Surrogate-model predictions for possibly hypothetical materials:

When the (001) surface of Ag2RhF5 [Cmcm] (from the bulk band edges) is calculated with ML-r2SCAN, the ionization potential is 6.72 eV.
When the (210) ferroelectric orthorhombic ZrO2 surface (from the bulk band edges) is calculated with ML-r2SCAN, the ionization potential is 6.76 eV.
We ran ML-HSE06 on the (11-20) In8W7Se22 surface [P-6, No. 174] (from the bulk band edges) and found that its ionization potential is 5.09 eV.
When the (10-11) GaTiO3 surface [P-31m, No. 162] (from the bulk band edges) is calculated with ML-HSE06, the ionization potential is 6.92 eV.
We ran ML-r2SCAN+rVV10 on the (312) H2SiCO surface [I212121, No. 24] (from the bulk band edges) and found that its ionization potential is 7.02 eV.
We ran ML-HSE06 on the (001) GaSbS4 surface [P2/m, No. 10] (from the bulk band edges) and found that its ionization potential is 6.88 eV.
When the (100) K2Ni(H2P2O7)2·2H2O surface [P-1, No. 2] (from the bulk band edges) is calculated with ML-r2SCAN+U, the ionization potential is 7.01 eV.
When the (011) TlCuZr2F11 surface [P-1, No. 2] (from the bulk band edges) is calculated with ML-r2SCAN, the ionization potential is 7.48 eV.